Output of a DFT surrogate for known or invented materials

crystal  symmetry  method  density [g cm⁻³]
RhNi8FeAl6La4  P-43m  ML-r²SCAN  6.45